These calculated values have been blurred a little, so none is exact

monoclinic InGaZnO4 [P2/m], (Sn_In + V_Ga) complex, ordered mixed crystal by approximate DFT-HSE06 -> transition level below conduction band (-1/-2) 2.02 eV
zinc-blende Si0.5Ge0.5 [F-43m], (P_Si + Sb_Si) complex, ordered mixed crystal by approximate DFT-HSE06 (remark: at or just beyond a band edge in HSE06) -> transition level below conduction band (+1/0) -0.44 eV
fluorite CaF2, (V_Ca + V_F) complex by approximate DFT-HSE06 -> transition level below conduction band (-1/-2) 0.06 eV
cubic BN, V_N defect by approximate DFT-HSE06 (remark: v_N(-3) can rearrange into a lower defect; v_N(-3) has rearranged away from the named sites; v_N can rearrange into a lower defect; at or just beyond a band edge in HSE06) -> transition level below conduction band (-1/-3) -0.31 eV